Surrogate-model predictions

Calculations on Hf(0001) on Zr-ended ZrB2(0001) (aluminium diboride structure) with ML-predicted r2SCAN+rVV10 (remark: this method has passed no lab check, and failed one on pairs that react) yield an interface separation energy of 3.9 J/m². Calculations on P63/mcm Mn5Ge3(10-10) on Fd-3m Ge(110) with ML-predicted r2SCAN+rVV10 (remark: this method failed a lab check: work of separation) yield a work of separation per unit area of 2 J/m². Calculations on cubic ScSb(100) grown on cubic ThN(100) with ML-predicted r2SCAN+rVV10 yield a work of separation per unit area of 1.5 J/m². With ML-predicted r2SCAN+rVV10, we obtain for hexagonal LaGa2(0001) grown on cubic LiZn(111) a work of separation per unit area of 2.2 J/m².